Estimated by a model fitted to DFT

Task: estimate the estimated r2SCAN meta-GGA result for migration of the As(O)–V(O) pair in θ-alumina (q = +1).
Answer: migration barrier 2.79 eV

Task: estimate the ML-estimated r2SCAN meta-GGA result for S(i) migration in 4H-silicon carbide (q = -2).
Answer: migration barrier 1.61 eV

Task: estimate the estimated r2SCAN meta-GGA result for Pt(i) migration in rock-salt magnesium oxide (q = 0).
Answer: migration barrier 0.81 eV

Task: estimate the ML-HSE06 hybrid DFT result for Ru(i) migration in zinc-blende ZnSe (q = +2).
Answer: migration barrier 1.23 eV